Crystal & Symmetry & Case & Functional & E$_f$ [eV] \\
\hline
OsMgAcS$_3$O$_3$ & P$\bar{3}$m1 & point defect Vac$_\text{O}^{0}$, O-rich & ML-r2SCAN & 4.3 \\